Machine-learning estimates, not calculations

| Compound | Method | Remark | Work of separation per unit area [J/m²] |
|---|---|---|---|
| film of IrSi(010) (Pnma) on Rb2PtS2(011) (Immm) | ML-estimated r²SCAN+rVV10 | this method failed a lab check: work of separation | 0.63 |
| film of Ta4AlC3(0001) (P6_3/mmc) on Tm(0001) (P6_3/mmc) | ML-estimated r²SCAN+rVV10 | - | 3.65 |